Surrogate-model predictions

tantalum diantimonide (201̄) on a trigonal silica (101̄0) substrate was studied in ML-estimated r2SCAN+rVV10 (remark: this method failed a lab check: work of separation), where its work per unit area to separate the interface into two free surfaces equals 1.5 J m⁻². Within ML-estimated r2SCAN+rVV10, yttrium monosilicide (010) on a titanium disilicide (111) [Fddd] substrate is found to have a work per unit area to separate the interface into two free surfaces of 2.1 J m⁻². Within ML-estimated r2SCAN+rVV10, YCu₅ (0001) on a CaCd₂P₂ (0001) substrate (remark: this method failed a lab check: work of separation) is found to have a work per unit area to separate the interface into two free surfaces of 1.6 J m⁻². Within ML-estimated r2SCAN+rVV10, TbHg (110) on a KPrS₂ (101̄4) substrate (remark: this method failed a lab check: work of separation) is found to have a work per unit area to separate the interface into two free surfaces of 1 J m⁻². titanium digermanide (010) on a β-Co (111) substrate was studied in ML-estimated r2SCAN+rVV10, where its work per unit area to separate the interface into two free surfaces equals 3.3 J m⁻². Within ML-estimated r2SCAN+rVV10, lead (100) on a 4H silicon carbide (112̄0) substrate (remark: this method failed a lab check: work of separation) is found to have a work per unit area to separate the interface into two free surfaces of 1.3 J m⁻². Within ML-estimated r2SCAN+rVV10, NdHg (110) on a cesium hydride (100) substrate (remark: this method failed a lab check: work of separation) is found to have a work per unit area to separate the interface into two free surfaces of 0.5 J m⁻². CoGa (110) on a SrNb₄O₆ (001) substrate was studied in ML-estimated r2SCAN+rVV10, where its work per unit area to separate the interface into two free surfaces equals 1.5 J m⁻². Within ML-estimated r2SCAN+rVV10, tungsten carbide (101̄0) on a VRh₃ (100) substrate is found to have a work per unit area to separate the interface into two free surfaces of 5.7 J m⁻². thallium bromide (110) on a NdRhO₃ (001) substrate was studied in ML-estimated r2SCAN+rVV10, where its work per unit area to separate the interface into two free surfaces equals 1 J m⁻². antimony (0001) on TiO2-terminated barium titanate (001) was studied in ML-estimated r2SCAN+rVV10 (remark: this method failed a lab check: a work of adhesion's change between two substrates), where its reversible work per unit area to separate the interface into two free surfaces equals 0.4 J m⁻². TiRe (111) on a zirconium dodecaboride (111) substrate was studied in ML-estimated r2SCAN+rVV10, where its work per unit area to separate the interface into two free surfaces equals 5.6 J m⁻². titanium nitride (001) on lanthanum indate (001) was studied in ML-estimated r2SCAN+rVV10 (remark: this method failed a lab check: a work of adhesion's change between two substrates), where its reversible work per unit area to separate the interface into two free surfaces equals 1.9 J m⁻². Within ML-estimated r2SCAN+rVV10, thorium (100) on a silver metasilicate (001) substrate (remark: this method failed a lab check: work of separation) is found to have a work per unit area to separate the interface into two free surfaces of 3.3 J m⁻². Within ML-estimated r2SCAN+rVV10, F-43m GaN(111)A on I-42d AgAlTe2(103) is found to have a work per unit area to separate the interface into two free surfaces of 1.8 J m⁻². Within ML-estimated r2SCAN+rVV10, rubidium hexachlorostannate (100) on a SrZrN₂ (101̄4) substrate is found to have a work per unit area to separate the interface into two free surfaces of 0.4 J m⁻². Fm-3m Co2FeAl(110) on Pmn21 AgCd2GaS4(100) was studied in ML-estimated r2SCAN+rVV10 (remark: this method failed a lab check: work of separation), where its work per unit area to separate the interface into two free surfaces equals 1.8 J m⁻². thallium chloride (110) on an Ag₂BaGeS₄ (110) substrate was studied in ML-estimated r2SCAN+rVV10, where its work per unit area to separate the interface into two free surfaces equals 0.6 J m⁻². I4/mmm In(110) on P-3m1 Ni2In3(01-11) was studied in ML-estimated r2SCAN+rVV10, where its work per unit area to separate the interface into two free surfaces equals 1.6 J m⁻². lanthanum bismuthide (100) on a BaAg₅ (101̄0) substrate was studied in ML-estimated r2SCAN+rVV10, where its work per unit area to separate the interface into two free surfaces equals 1.1 J m⁻². Within ML-estimated r2SCAN+rVV10, YNi₂ (111) on a MgPd (111) substrate is found to have a work per unit area to separate the interface into two free surfaces of 2.9 J m⁻². P42/mnm MoO2(100) on Pnma ZrGe(001) was studied in ML-estimated r2SCAN+rVV10, where its work per unit area to separate the interface into two free surfaces equals 1.4 J m⁻². lanthanum oxytelluride (102) on a sodium chloride (100) substrate was studied in ML-estimated r2SCAN+rVV10, where its work per unit area to separate the interface into two free surfaces equals 0.6 J m⁻². Within ML-estimated r2SCAN+rVV10, sodium (110) on a zirconium silicate (110) substrate (remark: this method failed a lab check: work of separation) is found to have a work per unit area to separate the interface into two free surfaces of 0.7 J m⁻².